ML estimates for known or invented materials (not calculations):

Formula & Method & Remark & Electron injection barrier [eV] \\
\hline
monolayer Bi2Te3 on Au(100) & ML-r2SCAN+rVV10 with HSE06 band edges & this method failed a lab check & -0.60 \\
single-layer ZrSe2/Ti2CCl2 & ML-r2SCAN+rVV10 with HSE06 band edges & this method failed a lab check & 0.23 \\
single-layer BiOCl/Ti(10-11) & ML-r2SCAN+rVV10 with HSE06 band edges & this method failed a lab check & 0.50 \\
single-layer WSSe (S side down)/Ir(111) & ML-r2SCAN+rVV10 with HSE06 band edges & this method failed a lab check & 0.75 \\
single-layer phosphorene/ZrSiS & ML-r2SCAN+rVV10 with HSE06 band edges & this method failed a lab check & 0.85 \\
single-layer ZrNCl/VN(100) & ML-r2SCAN+rVV10 with HSE06 band edges & this method failed a lab check & 0.09 \\
single-layer MoSe2/Pd(110) & ML-r2SCAN+rVV10 with HSE06 band edges & this method failed a lab check & 0.97 \\
monolayer BiOBr on Al(111) & ML-r2SCAN+rVV10 with HSE06 band edges & this method failed a lab check & -0.36 \\